amorphous Si0.52B0.36Ge0.12O1.82 was studied in ML-r2SCAN (remark: a learned potential made the glass), where its static relative permittivity εr equals 3.84.
Within ML-r2SCAN with hybrid band edges, amorphous Zr0.6Tb0.4O1.8 on InGaSb2 (remark: a learned potential made the glass; this method failed a lab check; 4f levels left out) is found to have a conduction band offset (Zr0.6Tb0.4O1.8 relative to InGaSb2) of 2.65 eV.
MgPd2Sb [P63/mmc] was studied in ML-r2SCAN, where its plasma frequency ωp equals 5.41 eV.
Within ML-r2SCAN+rVV10, BiCs3O3 (201) [C2/c] is found to have a surface energy of 0.27 J/m2.
Within ML-r2SCAN, Pd5In3 on a c-BN(110) substrate is found to have an interface energy E_int of 3.88 J/m2.
As4K2SnSr3 [C222] was studied in ML-HSE06, where its predicted E_gap equals 1.20 eV.
Within ML-r2SCAN with hybrid band edges, a-Al0.8Sc0.2O1.09N0.27 deposited on GaN (remark: a learned potential made the glass; this method failed a lab check) is found to have a conduction band offset (Al0.8Sc0.2O1.09N0.27 relative to GaN) of 2.05 eV.
Within ML-r2SCAN+rVV10, O25Re2Ti4V4 [P-1] is found to have a mh of 7.5 m_0.
the Ir(111)/V2O5(001) interface was studied in ML-r2SCAN+rVV10 (remark: this method failed a lab check), where its separation work equals 0.81 J/m2.
Sc3Mn2Tl9Zn10 [I4/mmm] was studied in ML-r2SCAN, where its shear modulus equals 21.2 GPa.
Cu4PdS4 [I-42m] was studied in ML-r2SCAN, where its plasma frequency ωp equals 2.96 eV.
A neutral missing O atom (V_O) in GeO4Zr [F-43m] (under oxygen-rich conditions) was studied in ML-HSE06, where its E_form equals 4.21 eV.